# Output of a DFT surrogate for materials that may not exist (not calculations)

ML-r2SCAN+rVV10 gives a bismuth oxide (11-1)/PtAl(110) stack, fit 2 (remark: this method failed a lab check) a work of separation of 1.69 J/m2.

ML-r2SCAN predicts that a dilute Si solute in aluminium has a solution energy E_sol (elemental solute reference) of 0.66 eV.

ML-r2SCAN gives Pt6TaHf5 (space group Immm, #71) a predicted bandgap of 0.00 eV.

ML-r2SCAN+rVV10 predicts that amorphous B51Y22Nb19Zr8 oxide (remark: a learned potential made the glass) has a mass per unit volume of 3.87 g/cm^3.

ML-r2SCAN gives GaOsY2C (space group P4/mmm, #123) a plasma energy ħω_p of 4.62 eV.

ML-r2SCAN+rVV10 gives strontium(111)/anti-CdI2-type tantalum hemicarbide (01−11) (remark: this method failed a lab check) a work of separation of 1.74 J/m2.

ML-r2SCAN gives BaCaF4 (space group C2/c) a bulk modulus B of 63 GPa.

ML-HSE06 + spin-orbit coupling gives an In0.125Ga0.875As0.125P0.875/Ga0.125In0.875P heterostructure (substrate: In0.25Ga0.75As(001)) (remark: this method failed a lab check) a CBO (In0.875Ga0.125P relative to In0.125Ga0.875As0.125P0.875) of -0.23 eV.

ML-r2SCAN+rVV10 with HSE06 band edges predicts that the Si2CN4(100)/copper aluminum disulfide (110) heterojunction has a VBO (Si2CN4 relative to CuAlS2) of -1.50 eV.

ML-r2SCAN gives BeAgH3 (space group C2/c, #15) a me* of 0.55 m_e.

ML-r2SCAN with hybrid band edges gives amorphous Ta0.6Ti0.4O2.3 on monolayer MoS2 (remark: a learned potential made the glass; this method failed a lab check) an electron injection barrier of 0.84 eV.

ML-r2SCAN gives ScK2CsO3(100) surface (space group C2/m, #12) a specific surface energy of 0.32 J/m2.

ML-r2SCAN predicts that Mg3Zn4Cu2W3 (space group P2/m) has an E_form of 0.04 eV atom⁻¹.

ML-r2SCAN predicts that W3Zr2B3(101) surface (space group Cmcm, #63) has a work function Φ of 4.28 eV.

ML-HSE06 + spin-orbit coupling gives GaAs/Al0.5625Ga0.4375As0.6875Sb0.3125 on GaSb(001) (remark: this method failed a lab check) a CBO (Al0.5625Ga0.4375As0.6875Sb0.3125 relative to GaAs) of 0.71 eV.

an ML model of a dielectric-dependent hybrid + spin-orbit coupling gives a SrSn0.75Zr0.25O3/strontium stannate heterostructure (substrate: SrTiO3(001)) (remark: this method failed a lab check) a CBO (SrSnO3 relative to SrZr0.25Sn0.75O3) of -1.15 eV.

ML-r2SCAN with hybrid band edges predicts that amorphous Ge0.7Ta0.3O2.15 on Si3Ge (remark: a learned potential made the glass; this method failed a lab check) has an electron injection barrier of 1.09 eV.

ML-r2SCAN on a learned potential's paths predicts that V(N) migration in Al7YN8 (space group Cm, #8) (ion charge: -3, path: the easiest) has a barrier height for migration of 1.80 eV.

ML-r2SCAN+rVV10 with HSE06 band edges gives the yttrium dititanate (110)/potassium manganese fluoride (110) heterojunction a VBO (Y2Ti2O7 relative to KMnF3) of -0.80 eV.

ML-r2SCAN+rVV10 predicts that GaHf2N (space group P6_3/mmc, #194) has a predicted bandgap of 0.00 eV.

ML-r2SCAN gives W3Pt in contact with a-ZrO2, interfacial oxygen 7 nm⁻² (remark: a learned potential made the glass) a work of separation W_sep without relaxation of 2.62 J/m2.

ML-r2SCAN+U predicts that CoPrBaO4 (space group P2_1/c, #14) has an effective hole mass of 3.7 m_e.

ML-r2SCAN predicts that ordered HfGa0.5Al0.5 (space group Amm2, #38) has a predicted bandgap of 0.00 eV.

ML-r2SCAN gives YTi2Al3 (space group P6/mmm) a plasma energy ħω_p of 2.54 eV.